Properties predicted by machine learning for real and hypothetical materials (not calculations)

CsAsH (C2/m), (101̄) face, from the bulk band edges
functional: ML-HSE06
ionization potential: 3.09 eV